Machine-learning estimates, not calculations

Q: What does estimated r²SCAN+rVV10 give for tetragonal Ni₃P(110) with a tetragonal CoPt(001) overlayer?
A: The separation work is 3.53 J/m^2.